Calculated results with some random noise added

Formula & Space group & Case & Functional & Result \\
\hline
ZrHfO4 & Pc & W_Hf–Al_Hf complex, ordered arrangement of the alloy atoms & approximate hybrid DFT (HSE06) & binding energy (positive if they attract) (between neutral defects) 3.06 eV \\
β-Si3N4 & - & H_i–Ge_Si complex & approximate hybrid DFT (HSE06) & binding energy (positive if they attract) (Fermi level at the valence band's top) -0.11 eV \\